* zinc diphosphide in #14, O substitutional on P (O(P)): an ML model of the study of a defect (r2SCAN, against HSE06's band edges) (remark: further charges may be stable) energy of formation of the defect with the Fermi energy at the gap centre, in the growth limit that favours it 2.18 eV
* BaGa2Ge2O8 in #14, Se substitutional on O (Se(O)), defect formation energy minimized over growth conditions: ML-r2SCAN with HSE06 band edges (remark: further charges may be stable) defect formation enthalpy with the Fermi energy at midgap 1.13 eV
* SnGe7Te8 in R3m, interstitial Na: an ML model of the study of a defect (r2SCAN+rVV10, against HSE06's band edges) (remark: further charges may be stable) energy of formation of the defect with the Fermi energy at the gap centre, in the growth limit that favours it 1.75 eV
* Mg2TaN3 in C2/m, Ni on Mg's site, in the growth that favours it most: ML-r2SCAN with HSE06 band edges (remark: further charges may be stable) defect formation enthalpy with the Fermi energy at midgap 1.39 eV
* Cu2HgSiTe4 in I-42m, Nb on Si's site, in the growth that favours it most: ML-r2SCAN+rVV10 with HSE06 band edges (remark: further charges may be stable) defect formation enthalpy with the Fermi energy at midgap 1.74 eV
* Ag2BeSiS4 in #82, interstitial Cu atom (Cu(i)): an ML model of the study of a defect (r2SCAN, against HSE06's band edges) (remark: further charges may be stable) energy of formation of the defect with the Fermi energy at the gap centre, in the growth limit that favours it 1.83 eV
* BaZn3TiN4 in #8, vacant N site (Va(N)), defect formation energy minimized over growth conditions: ML-r2SCAN with HSE06 band edges (remark: further charges may be stable) defect formation enthalpy with the Fermi energy at midgap 1.25 eV
* CaGe2P2 in #105, vacant P site (Va(P)), defect formation energy minimized over growth conditions: ML-r2SCAN with HSE06 band edges (remark: further charges may be stable) defect formation enthalpy with the Fermi energy at midgap 1.61 eV
* RbSbS2 in #2, Cl substitutional on S (Cl(S)), defect formation energy minimized over growth conditions: ML-r2SCAN+rVV10 with HSE06 band edges (remark: further charges may be stable) defect formation enthalpy with the Fermi energy at midgap 0.72 eV
* lutetium tantalate in #13, Mg substitutional on Lu (Mg(Lu)): an ML model of the study of a defect (r2SCAN, against HSE06's band edges) (remark: further charges may be stable) energy of formation of the defect with the Fermi energy at the gap centre, in the growth limit that favours it 0.27 eV
* double perovskite strontium magnesium tungstate in #87, Sb substitutional on W (Sb(W)), defect formation energy minimized over growth conditions: ML-r2SCAN with HSE06 band edges (remark: further charges may be stable) defect formation enthalpy with the Fermi energy at midgap -0.21 eV
* SrGa2O4 in P21/c, Mg on Ga's site, in the growth that favours it most: ML-r2SCAN with HSE06 band edges (remark: further charges may be stable) defect formation enthalpy with the Fermi energy at midgap 1.11 eV
* Ga2SiS in #122, interstitial Fe atom (Fe(i)), defect formation energy minimized over growth conditions: ML-r2SCAN with HSE06 band edges (remark: further charges may be stable) defect formation enthalpy with the Fermi energy at midgap 2.56 eV
* Zn4Se3S in R3m, S on Se's site, in the growth that favours it most: ML-r2SCAN with HSE06 band edges (remark: further charges may be stable) defect formation enthalpy with the Fermi energy at midgap 0.00 eV
* Sr6OS5 in #12, vacant S site (Va(S)), defect formation energy minimized over growth conditions: ML-r2SCAN+rVV10 with HSE06 band edges (remark: further charges may be stable) defect formation enthalpy with the Fermi energy at midgap -0.77 eV
* zinc silicate-IV, interstitial H atom (H(i)): an ML model of the study of a defect (r2SCAN, against HSE06's band edges) (remark: further charges may be stable) energy of formation of the defect with the Fermi energy at the gap centre, in the growth limit that favours it 0.34 eV